Neural-network predictions for known or invented materials:

According to ML-r²SCAN, Cu2TiSe3 (space group Cc, No. 9) (remark: without LO-TO splitting) has an ω_max(Γ) of 324 cm⁻¹. According to ML-r²SCAN, Mn2GeO6 (space group P42/mnm) has an estimated bandgap energy of 0.99 eV. At the ML-r²SCAN level, the a-HfO2–largely disordered Ni3Zr interface, with 4.5 O/nm² at the interface (remark: a learned potential made the glass; this method failed a lab check) shows an effective metal work function of 4.12 eV. At the ML-r2SCAN and HSE06 level, ZnV(PO4)2 (space group P21/m, No. 11) shows a high-frequency dielectric constant of 3.34. At the ML-r2SCAN+rVV10 level, Ra3GeO (space group Pnma, No. 62) shows an effective hole mass of 0.59 m₀. At the ML-r²SCAN level, Mn and Ge on each other's sites in Mn2Ge (space group P-3m1) (charge: 0) shows a total energy change on exchanging the positions of two nearby atoms of 1.42 eV. At the ML-HSE06 with spin–orbit coupling level, AlP0.3125Sb0.6875/AlSb on InP0.5625Sb0.4375(001) (remark: this method failed a lab check) shows a band offset CBM(AlSb) − CBM(AlP0.3125Sb0.6875) of 0.50 eV. According to ML-r²SCAN, a dilute Cu solute in Ca (space group P63/mmc) has a ΔH_sol (elemental solute reference) of 0.64 eV. At the ML-HSE06 level, Na4Ac3PuS8 (space group C2/m, No. 12) shows an estimated bandgap energy of 2.73 eV. According to ML-r2SCAN+U, Zn4B6O12Te (space group Fmmm) has a high-frequency dielectric constant of 3.53. According to ML-r²SCAN, the a-ZrO2–largely disordered La3Ir interface, with 4.5 O/nm² at the interface (remark: a learned potential made the glass; this method failed a lab check) has an effective metal work function of 3.44 eV. According to an ML model of a dielectric-dependent hybrid with spin–orbit coupling, β-AlIn0.25Ga0.75O3/β-Al0.25In0.25Ga1.5O3 on β-In0.25Ga1.75O3(001) (remark: this method failed a lab check) has a band offset VBM(β-AlIn0.25Ga0.75O3) − VBM(β-Al0.25In0.25Ga1.5O3) of -0.14 eV. At the ML-r2SCAN+U and HSE06 level, Cs4Ca2AlFe2SbO11 (space group P21/m, No. 11) shows a static ε_r of 11.1. At the ML-r²SCAN level, NbN on Si(111) shows a γ_int of 0.42 J/m². At the ML-r2SCAN with HSE06 band edges level, a Ta vacancy (V_Ta) in Sb4Ta2O11 (space group P-1, No. 2) (in the growth that favours it most) (remark: further charges may be stable) shows a defect formation energy at mid-gap of 3.23 eV. At the ML-r2SCAN+rVV10 level, K2Mg2O3 (space group C2/m) shows a formation enthalpy of -2.22 eV/atom.